Wherever a method is named below, the value is a machine-learned estimate of what it would give, not a calculation or measurement. Some random noise has been added.

For the Bi(0001)/TaN(10-10) (tungsten carbide structure) stack with hydrogen at an areal density of 7.9 nm^-2 between the layers (remark: this method has passed no lab check, and failed one on pairs that react), the surrogate r2SCAN+rVV10 relaxed work of separation (cost per unit area of detaching the film, with the impurity on the more favourable face) is 0.4 J/m².
Modelling the Ru(0001)/TaB(111) (CrB structure) interface after the addition of fluorine at 3.3 atoms per nm² (remark: this method has passed no lab check, and failed one on pairs that react) with surrogate r2SCAN+rVV10, one finds that the relaxed work of separation (cost per unit area of detaching the film, with the impurity on the more favourable face) is 2.4 J/m².
Modelling the Cu(001)/Mo2N(001) (anti-anatase structure) stack with an amount of oxygen equivalent to 0.77 ML between the layers (remark: this method has passed no lab check, and failed one on pairs that react) with surrogate r2SCAN+rVV10, one finds that the relaxed separation energy per unit area is 1.96 J/m².
Turning to TaN(001) (rock salt structure) covered first with boron at a dose of 7.8e14 cm^-2 and then with Na(110) (remark: not checked against measurements), the surrogate DFT-r2SCAN relaxed work of separation (impurity left on the energetically preferred surface) amounts to 1.4 J/m².
[surrogate r2SCAN+rVV10] The work of adhesion (energy per area to part the interface into relaxed surfaces, leaving the impurity where the energy is lower) for Ru(0001) deposited over 11.5 atoms/nm² of hydrogen on B-ended ZrB2(0001) (aluminium diboride structure) (remark: this method has passed no lab check, and failed one on pairs that react) is about 2.10 J/m².
Using surrogate r2SCAN+rVV10, we find that the interfacial work of separation for the In(101)-on-TiSi-ended Ti5Si3(0001) (Mn5Si3 structure) interface carrying fluorine at a coverage of 1/4 ML (remark: this method has passed no lab check, and failed one on pairs that react) is 1.29 J/m².
At the surrogate r2SCAN+rVV10 level, the relaxed separation energy per unit area for Be(0001) on YB2(10-11) (aluminium diboride structure) with hydrogen at 7.6 atoms per nm² where the two meet (remark: this method has passed no lab check, and failed one on pairs that react) is 1.1 J/m².
The surrogate r2SCAN+rVV10 data give the relaxed work of adhesion for an overlayer of W(110) on SiO2(111) (α-cristobalite structure) with nitrogen at an areal density of 10.5 nm^-2 at the buried interface (remark: this method failed a lab check: a work of adhesion's change between two substrates) as 0.5 J/m².
For reference, the surrogate r2SCAN+rVV10 relaxed adhesion energy (work per area to split the interface, minimized over which surface keeps the impurity) for the Cd(0001)-on-LiTaO3(11-20) (lithium niobate structure) interface carrying hydrogen at an areal density of 4.9 nm^-2 (remark: this method failed a lab check: a work of adhesion's change between two substrates) is 0.3 J/m².
